Estimates from a network trained on simulations for materials that may not exist (not simulated directly)

[ML-r2SCAN+rVV10] Li4IHCl2 (space group Pmn21): atomization energy per atom = 3.01 eV atom⁻¹
[ML-r2SCAN+rVV10] C15H10Br4N2 (space group P-1): atomization energy per atom = 4.99 eV atom⁻¹